1. KNbO₃–YGaₓLu₁₋ₓO₃ (x = 0.75) heterointerface on KTa₀.₅Sb₀.₅O₃(001): an ML model of a dielectric-dependent hybrid + SOC (remark: this method failed a lab check) band offset CBM(YGa₀.₇₅Lu₀.₂₅O₃) − CBM(KNbO₃) 2.96 eV
2. β-Al₀.₂₅In₀.₂₅Ga₁.₅O₃–β-(AlₓGa₁₋ₓ)₂O₃ (x = 0.25) heterointerface on β-Al₁.₂₅In₀.₅Ga₀.₂₅O₃(010): an ML model of a dielectric-dependent hybrid + SOC (remark: this method failed a lab check) band offset CBM(β-Al₀.₅Ga₁.₅O₃) − CBM(β-Al₀.₂₅In₀.₂₅Ga₁.₅O₃) 0.47 eV
3. LaScO₃–SrSnO₃ heterointerface on KTa₀.₂₅Sb₀.₇₅O₃(001): an ML model of a dielectric-dependent hybrid + SOC (remark: this method failed a lab check) band offset CBM(SrSnO₃) − CBM(LaScO₃) -2.40 eV
4. β-(AlₓGa₁₋ₓ)₂O₃ (x = 0.75)–β-AlInₓGa₁₋ₓO₃ (x = 0.5) heterointerface on β-Al₀.₅Ga₁.₅O₃(001): an ML model of a dielectric-dependent hybrid + SOC (remark: this method failed a lab check) band offset CBM(β-AlIn₀.₅Ga₀.₅O₃) − CBM(β-Al₁.₅Ga₀.₅O₃) -1.23 eV
5. BaₓCa₁₋ₓHfO₃ (x = 0.5)–KTaO₃ heterointerface on AgTa₀.₇₅Nb₀.₂₅O₃(001): an ML model of a dielectric-dependent hybrid + SOC (remark: this method failed a lab check) band offset CBM(KTaO₃) − CBM(Ba₀.₅Ca₀.₅HfO₃) -2.04 eV
6. β-Al₁.₂₅In₀.₅Ga₀.₂₅O₃–β-(AlₓGa₁₋ₓ)₂O₃ (x = 0.625) heterointerface on β-Al₀.₂₅Ga₁.₇₅O₃(010): an ML model of a dielectric-dependent hybrid + SOC (remark: this method failed a lab check) band offset CBM(β-Al₁.₂₅Ga₀.₇₅O₃) − CBM(β-Al₁.₂₅In₀.₅Ga₀.₂₅O₃) 0.95 eV
7. LaSc0.75Y0.25O3/Ca0.5Pb0.5ZrO3 on LaScO3(001): an ML model of a dielectric-dependent hybrid + SOC (remark: this method failed a lab check) band offset CBM(Ca₀.₅Pb₀.₅ZrO₃) − CBM(LaSc₀.₇₅Y₀.₂₅O₃) -1.06 eV
8. BiScO₃–LaAlₓSc₁₋ₓO₃ (x = 0.5) heterointerface on BiAl₀.₅Lu₀.₅O₃(001): an ML model of a dielectric-dependent hybrid + SOC (remark: this method failed a lab check) band offset CBM(LaAl₀.₅Sc₀.₅O₃) − CBM(BiScO₃) 1.78 eV
9. PbGeO₃–LaScO₃ heterointerface on SrTiO₃(001): an ML model of a dielectric-dependent hybrid + SOC (remark: this method failed a lab check) band offset CBM(LaScO₃) − CBM(PbGeO₃) 3.95 eV
10. PbHfₓSn₁₋ₓO₃ (x = 0.75)–PbZrₓTi₁₋ₓO₃ (x = 0.25) heterointerface on PbHf₀.₅Ge₀.₅O₃(001): an ML model of a dielectric-dependent hybrid + SOC (remark: this method failed a lab check) band offset CBM(PbZr₀.₂₅Ti₀.₇₅O₃) − CBM(PbHf₀.₇₅Sn₀.₂₅O₃) -0.73 eV
11. β-Ga₂O₃–β-(AlₓGa₁₋ₓ)₂O₃ (x = 0.625) heterointerface on β-AlGaO₃(001): an ML model of a dielectric-dependent hybrid + SOC (remark: this method failed a lab check) band offset CBM(β-Al₁.₂₅Ga₀.₇₅O₃) − CBM(β-Ga₂O₃) 1.21 eV
12. K0.5Ag0.5NbO3/SrTiO3 on KTa0.75Sb0.25O3(001): an ML model of a dielectric-dependent hybrid + SOC (remark: this method failed a lab check) band offset CBM(SrTiO₃) − CBM(K₀.₅Ag₀.₅NbO₃) 0.57 eV
13. SrSn0.75Ge0.25O3/LaScO3 on SrTiO3(001): an ML model of a dielectric-dependent hybrid + SOC (remark: this method failed a lab check) band offset CBM(LaScO₃) − CBM(SrSn₀.₇₅Ge₀.₂₅O₃) 2.71 eV
14. BaₓSr₁₋ₓTiO₃ (x = 0.5)–Sr₀.₅Ca₀.₅Hf₀.₅Sn₀.₅O₃ heterointerface on GdScO₃(001): an ML model of a dielectric-dependent hybrid + SOC (remark: this method failed a lab check) band offset CBM(Sr₀.₅Ca₀.₅Hf₀.₅Sn₀.₅O₃) − CBM(Ba₀.₅Sr₀.₅TiO₃) 2.58 eV
15. β-Al1.25Ga0.75O3/β-Al0.75In0.5Ga0.75O3 on β-AlGaO3(001): an ML model of a dielectric-dependent hybrid + SOC (remark: this method failed a lab check) band offset CBM(β-Al₀.₇₅In₀.₅Ga₀.₇₅O₃) − CBM(β-Al₁.₂₅Ga₀.₇₅O₃) -1.26 eV
16. PbSnₓTi₁₋ₓO₃ (x = 0.5)–KTaO₃ heterointerface on BaTiO₃(001): an ML model of a dielectric-dependent hybrid + SOC (remark: this method failed a lab check) band offset CBM(KTaO₃) − CBM(PbSn₀.₅Ti₀.₅O₃) -0.26 eV